crystal & symmetry & theory & ρλ [×10⁻¹⁶ Ω m²] \\
\hline
TiMgRh4Ga2 & P4/mmm & ML-r2SCAN & 25.3 \\
ZnGa intermetallic & Cmcm & ML-r2SCAN & 8.0 \\
MgMnRu2 intermetallic & P4/mmm & ML-r2SCAN & 10.3 \\
Ta5Zr2Si & Pbam & ML-r2SCAN & 18.2 \\
MgIr2Ta2 intermetallic & P4/nmm & ML-r2SCAN & 15.5 \\
Sc3LaSr2 intermetallic & C2/m & ML-r2SCAN & 39.6 \\
Zr6Al3Cd5Ni10 intermetallic & Pnma & ML-r²SCAN+rVV10 & 26.9 \\
Mg2IrAgGe4 (magnesium iridium silver germanide) & Amm2 & ML-r2SCAN & 19.2 \\
In11Se9N3 & P-3m1 & ML-r2SCAN & 53.9 \\
Y2CoRuZn & Imm2 & ML-r2SCAN & 18.8 \\
Sc5Ir4Au intermetallic & I-4m2 & ML-r2SCAN & 19.8 \\
Ca2Mn9Al17W8 intermetallic & I4/mmm & ML-r2SCAN & 31.2 \\
BaYMg2Au4 & R-3m & ML-r2SCAN & 15.4 \\
Mg4ZnIn4 intermetallic & I4/mmm & ML-r2SCAN & 10.0 \\
In12Ga6Lu & R-3 & ML-r2SCAN & 15.8 \\
Co2VW & P4/mmm & ML-r2SCAN & 9.0 \\
Hf3TiBe8 & R3m & ML-r2SCAN & 19.3 \\
Sc4PdTi2Zn & R-3m & ML-r2SCAN & 30.1 \\
Y3Ti2Ni13Sn3 intermetallic & P4/mmm & ML-r2SCAN & 25.6 \\
TaOsIrZn & P31m & ML-r2SCAN & 86 \\
Ti4NiAs (titanium nickel arsenide) & P4/mcc & ML-r2SCAN & 20.2 \\
La4NiGe2 (lanthanum nickel germanide) & P21/m & ML-r2SCAN & 52.5 \\
HfNi3 intermetallic & Pm-3m & ML-r2SCAN & 42.2 \\
Mo3Zn & C2/m & ML-r2SCAN & 13.6 \\
Zr2NiSi3 (zirconium nickel silicide) & Cm & ML-r2SCAN & 42.1 \\
AuFeGe2 (gold iron germanide) & Pmn21 & ML-r2SCAN & 27.8 \\
Ba4SI4 & C2/m & ML-r²SCAN+rVV10 & 44.7 \\
ScHf2Au intermetallic & Imm2 & ML-r2SCAN & 16.7 \\
SrAgZn2 intermetallic & Cmcm & ML-r2SCAN & 14.8 \\
TaPd2Pt intermetallic & I4/mmm & ML-r2SCAN & 14.3 \\
Lu3Rh2Sn intermetallic & P4/mmm & ML-r2SCAN & 17.8 \\
DyPtIn intermetallic & P-62m & ML-r2SCAN & 14.9 \\